## monoclinic Cu$_3$(OH)$_2$F$_4$ (P2$_1$/c)
ML-r²SCAN results
remark: without LO-TO splitting
highest-frequency Γ mode without LO–TO splitting: 3362 cm-1

## Zn2Cr2PtAu2O10 (C2/m)
ML-r2SCAN+U results
remark: without LO-TO splitting
highest-frequency Γ mode without LO–TO splitting: 716 cm-1

## triclinic SnC$_2$NH$_8$I$_3$ (P1)
ML-r²SCAN results
remark: without LO-TO splitting
highest-frequency Γ mode without LO–TO splitting: 3338 cm-1

## YCr2Ag2Sb4O16 (P1)
ML-r²SCAN results
remark: without LO-TO splitting
highest-frequency Γ mode without LO–TO splitting: 739 cm-1